Machine-learning estimates, not calculations

formula  space group  system  theory  remark  result
3C-SiC  F-43m  germanium replacing silicon complexed with silver replacing carbon  ML-HSE  shallow levels aren't counted  (0/-) charge transition level above the VBM 1.32 eV
corundum (Al₂O₃)  -  titanium replacing aluminum complexed with scandium replacing aluminum  ML-estimated HSE  shallow levels aren't counted  (-/2-) charge transition level above the VBM 7.97 eV
Pt  -  platinum-vacancy-assisted migration of platinum-site sulfur  surrogate r²SCAN  -  migration barrier 0.68 eV
HfO₂  Pca2₁  manganese interstitial defect complexed with niobium replacing hafnium  ML-HSE  -  binding energy for Nb_Hf⁻ + Mnᵢ²⁻ ⇌ (Nb_Hf-Mnᵢ)³⁻ (isolated defects minus complex) 0.57 eV
wurtzite GaN  P63mc  Zn on Ga's site next to interstitial C  surrogate HSE  shallow levels aren't counted  (0/-) charge transition level below the CBM 0.67 eV
Si  -  silicon interstitial complexed with a copper interstitial defect  ML-estimated HSE  -  binding energy for neutral defects (isolated defects minus complex) 1.43 eV
rutile GeO₂  -  oxygen vacancy complexed with lutetium replacing germanium  ML-estimated HSE  shallow levels aren't counted  (2+/+) charge transition level below the CBM 3.71 eV
InGaZnO₄  P2/m  zinc interstitial complexed with the gallium vacancy, chemically ordered alloy  surrogate HSE  -  binding energy for neutral defects (isolated defects minus complex) 6.88 eV
diamond (C)  -  substitutional sulfur atom complexed with a substitutional gallium atom  ML-estimated HSE  -  binding energy for neutral defects (isolated defects minus complex) 4.12 eV
HfZrO₄  Pc  scandium replacing hafnium complexed with copper replacing hafnium, chemically ordered alloy  surrogate HSE  -  binding energy for Cu_Hf⁰ + Sc_Hf⁻ ⇌ (Cu_Hf-Sc_Hf)⁻ (isolated defects minus complex) 0.62 eV
Si₂N₂O  Cmc2₁  copper replacing silicon complexed with aluminum replacing silicon  ML-HSE  -  binding energy for Fermi energy at the valence band edge (isolated defects minus complex) 0.75 eV
monoclinic ZrO₂  P2₁/c  zinc replacing zirconium complexed with lanthanum replacing zirconium  estimated HSE  shallow levels aren't counted  (-/3-) charge transition level above the VBM 1.81 eV
anatase (TiO₂)  -  potassium interstitial defect complexed with the oxygen vacancy  estimated HSE  -  binding energy for V_O²⁺ + Kᵢ⁺ ⇌ (V_O-Kᵢ)³⁺ (isolated defects minus complex) -0.1 eV
cubic BAs  -  sodium replacing boron complexed with aluminum replacing boron  estimated HSE  -  binding energy for neutral defects (isolated defects minus complex) 0.27 eV
tetragonal SrTiO3  I4/mcm  Te on O's site next to interstitial Cr  ML-estimated HSE  shallow levels aren't counted  (7+/5+) charge transition level above the VBM 0.77 eV
2H-WS₂  -  tin replacing tungsten complexed with selenium replacing sulfur  surrogate HSE  shallow levels aren't counted  (-/2-) charge transition level above the VBM 0.58 eV
MgO  Fm-3m  Fe on Mg's site next to interstitial H  ML-predicted HSE  -  binding energy for Fe_Mg⁰ + Hᵢ⁺ ⇌ (Fe_Mg-Hᵢ)⁺ (isolated defects minus complex) 0.78 eV
BN  F-43m  O on N's site next to Sn on B's site  estimated HSE  -  binding energy for neutral defects (isolated defects minus complex) 3.64 eV
ZnO  -  chromium interstitial defect complexed with silicon replacing zinc  ML-estimated HSE  shallow levels aren't counted  (5+/4+) charge transition level above the VBM 0.06 eV
fluorite CeO₂  -  lithium interstitial defect complexed with nitrogen replacing oxygen  ML-estimated HSE  shallow levels aren't counted  (4+/3+) charge transition level above the VBM 1.45 eV
rutile SnO₂  P4₂/mnm  migration of the molybdenum interstitial, charge state +1  ML-predicted r²SCAN  -  migration barrier 1.05 eV
LiTaO3  R3c  Si migration by the interstitial mechanism, rhombohedral, charge +4  estimated HSE  -  migration barrier 2.44 eV
zinc-blende ZnS  F-43m  sodium replacing zinc complexed with lithium replacing zinc  surrogate HSE  shallow levels aren't counted  (-/2-) charge transition level above the VBM 0.47 eV
ZnTe  F-43m  Bi migration by the interstitial mechanism, zinc-blende, charge +2  surrogate HSE  -  migration barrier 1.13 eV